Estimates only: a machine-learned model predicted what each named method would give, and no value below is a calculation or measurement. Some random noise has been added.

The ML-estimated HSE06 number for the binding energy (neutral defects, positive if bound) of interstitial F next to interstitial Zr in HfSiO4 (I41/amd) is about 6.08 eV.
Density functional theory with ML-estimated HSE06 puts the defect-pair binding energy for Sb on the Se sublattice as a nearest neighbour of one Co atom adsorbed on the sheet in 1L-WSe2 (remark: all defects neutral) at 1.83 eV.
For the association energy (isolated defects minus complex) for neutral defects of Se on O's site next to interstitial Ni in rutile GeO2 (P42/mnm), ML-estimated HSE06 yields 0.1 eV.
The table lists the ML-estimated HSE06 binding energy Eb (neutral pair from neutral constituents, positive means attraction) for Sb on Zr's site next to interstitial H in monoclinic ZrO2 (P21/c) as 0.9 eV.
The entry for Ru at an interstitial site adjacent to vanadium at an interstitial site in zinc-blende InP (F-43m) records the ML-estimated HSE06 binding energy (positive if they attract) (between neutral defects) as 2.16 eV.
